Values estimated by a neural network for materials that may not exist:

With ML-r²SCAN, we obtain for Li4Y9Sc3Se12S4 (No. 186) a Drude plasma energy ħΩ_p of 2.35 eV.
Calculations on ordered Na0.5Li1.5S (No. 11) with ML-r²SCAN and r²SCAN+rVV10 yield a clamped-ion dielectric permittivity ε(∞) of 3.63.
With ML-r²SCAN, we obtain for a dilute Sn solute in fcc palladium a solution energy E_sol (elemental solute reference) of -2.04 eV.
With ML-r²SCAN+rVV10 with HSE06 band edges, we obtain for an orthorhombic CaAg(010) contact to tetragonal K2MgH4(001) (remark: this method failed a lab check) a barrier height Φ_Bn of 1.16 eV.
With ML-r²SCAN, we obtain for glassy B44Cu19Mo8Zr29 (remark: a learned potential made the glass) a density of 6.68 g/cc.
With ML-GGA-PBEsol, we obtain for ScZn3 (No. 221) a ρ(300 K) of 12.9 μΩ-cm.
Calculations on Ca on the Ru site in ordered RuSe0.5S1.5 (No. 4) with an ML model of the study of a defect (r²SCAN, against HSE06's band edges) (remark: further charges may be stable) yield a formation energy of the defect with the Fermi level at mid-gap, under growth conditions that favour it of 3.06 eV.
With ML-r²SCAN+U, we obtain for Cu3Sc2AlO6 (No. 193) a bulk modulus of 157 GPa.
Calculations on a hexagonal Si3N4(11-20)/tetragonal Zr3Te(100) junction with ML-r²SCAN+rVV10 (remark: this method failed a lab check) yield a work of separation of 3.49 J m-2.
Calculations on AlSnAsO6 (No. 163) (at 300 K) with ML-r²SCAN yield an isotope-pure lattice thermal conductivity (LTC) of 24.8 W m-1 K-1.
With ML-r²SCAN+U, we obtain for PdSiCl6 (No. 14) a formation enthalpy of -1.11 eV atom⁻¹.
Calculations on a neutral N vacancy in Gd2(CN2)3 (No. 167) (N-rich) with ML-r²SCAN yield an E_form of 3.40 eV.
Calculations on (Mg,In)O_x-inserted amorphous SiO2/HfO2 (inserted cations: 75% Mg, 25% In) with ML-r²SCAN (remark: a learned potential made the glass; this method failed a lab check; the HfO2 is largely crystalline) yield a shift in threshold voltage of -0.320 V.
With ML-r²SCAN+rVV10 with HSE06 band edges, we obtain for NiAl(110)/orthorhombic perovskite-structured NaTaO3(001) a barrier height Φ_Bn of 0.09 eV.
With ML-HSE06 + spin-orbit coupling, we obtain for Si1−xGex (x = 0.625)/Si1−xGex (x = 0.21875) grown on Si0.84375Ge0.15625(001) (remark: this method failed a lab check) a VBM of Si0.375Ge0.625 relative to Si0.78125Ge0.21875 of 0.43 eV.
Calculations on Ba3Al4O9 (No. 2) with ML-r²SCAN, with HSE06's ε∞ yield a static dielectric constant ε_0 of 9.4.
With ML-r²SCAN+rVV10 with HSE06 band edges, we obtain for the monoclinic HfO2(10-1)/orthorhombic Cs2P3(111) interface, fit 2 a VBM of HfO2 relative to Cs2P3 of -3.47 eV.
With ML-r²SCAN with HSE06 band edges, we obtain for ScP in contact with AlP(110) (remark: this method failed a lab check) a barrier height Φ_Bn of 0.81 eV.
Calculations on YCu5O4 (No. 15) with ML-r²SCAN yield a clamped-ion dielectric permittivity ε(∞) of 6.61.
Calculations on GaRuTaO6 (No. 102) with ML-r²SCAN+rVV10 yield an estimated energy gap of 0.65 eV.
With ML-r²SCAN, we obtain for potassium tetrachloroborate (KBCl4) (No. 62) a hole effective mass m_h* of 5.0 m0.
With ML-r²SCAN, we obtain for MgV5Cr3Te8 (R-3m) a Drude plasma energy ħΩ_p of 1.12 eV.
With ML-HSE, we obtain for a Mn vacancy in manganese(II) telluride (MnTe) (No. 194) (remark: further charges may be stable) an acceptor ionization energy (0/−) of 0.12 eV.
With an ML model of a dielectric-dependent hybrid + spin-orbit coupling, we obtain for β-Al0.5In0.25Ga1.25O3/β-AlxIn1−xGaO3 (x = 0.75) grown on β-Ga2O3(010) (remark: this method failed a lab check) a VBM of β-Al0.5In0.25Ga1.25O3 relative to β-Al0.75In0.25GaO3 of 0.08 eV.
Calculations on Li4NiSn4O12 (No. 4) (at 300 K) with ML-r²SCAN yield an isotope-pure lattice thermal conductivity (LTC) of 4.9 W m-1 K-1.
Calculations on Hf2Ti4Tc4Ag2N3 (No. 4) with ML-r²SCAN yield a formation enthalpy of -0.91 eV atom⁻¹.
Calculations on BL Sb2NiS6 with ML-r²SCAN+rVV10 (remark: this method failed a lab check) yield a work of separation of 0.281 J m-2.
Calculations on Zn13SnTe14 (P3m1) with ML-HSE yield an estimated energy gap of 1.29 eV.
With ML-r²SCAN+rVV10, we obtain for amorphous Ge10S51Te39 (remark: a learned potential made the glass) a density of 4.02 g/cc.
With ML-r²SCAN+rVV10, we obtain for KHg2AlS4(0 1 0) (No. 23) an E_vac − E_VBM of 6.29 eV.
Calculations on a hexagonal VB2(10-11) contact to cuprite Cu2O(111) with ML-r²SCAN+rVV10 with HSE06 band edges (remark: this method failed a lab check) yield a barrier height Φ_Bn of 0.88 eV.
Calculations on Si on the As site in CaMg2As2 (No. 164) with ML-HSE (remark: further charges may be stable) yield an acceptor ionization energy (0/−) of 0.48 eV.